Machine-learning estimates, not calculations

At the surrogate HSE06 hybrid DFT level, interstitial Ni next to interstitial vanadium (V, which isn't a vacancy) in wurtzite GaN in P63mc shows a binding energy Eb (Ni(i)^0 + vanadium(i)^0 → (Ni(i)-vanadium(i))^0, positive if bound) of 0.72 eV.
At the surrogate HSE06 level, the Cl_Si-F_i complex in 3C-SiC shows a binding energy when E_F lies at the valence band's top of 1.06 eV.
According to ML-HSE06, one Sc atom in place of a host Zr atom paired with one Fe atom in an interstitial position at nearest-neighbour distance in HfZrO4 in Pc (an ordered alloy) has a binding energy of the pair in charge state -1 of 0.17 eV.
According to ML-HSE06, substitutional Ba on the Hf site and substitutional Zr on the Hf site side by side in o-HfO2 in Pca21 has a E_B (neutral) of 0.08 eV.